All results below come from a machine-learned surrogate that estimates what the named method would give; none is a calculation or measurement. Some random noise has been added.

The association energy (neutral pair from neutral constituents, positive = bound) obtained with surrogate HSE06 for Au replacing Ga paired with Al in an interstitial position (Au_Ga–Al_i) in IGZO (P2/m, ordered alloy phase) is 3.97 eV.
This section concerns Nb on Ti's site next to interstitial Cu in rutile TiO2 (P42/mnm), whose binding energy (positive if they attract) (between neutral defects) in surrogate HSE06 is 0.5 eV.
Entry for substitutional tellurium on the fluorine site paired with the sulfur interstitial in CaF₂ (No. 225): surrogate HSE06 pairing energy (neutral pair from neutral constituents, isolated defects minus complex) = 2.0 eV.
For the binding energy E_b (isolated defects minus complex) for neutral pair from neutral constituents for interstitial Na next to interstitial S in wurtzite AlN (P63mc), the surrogate HSE06 value is 3.9 eV.
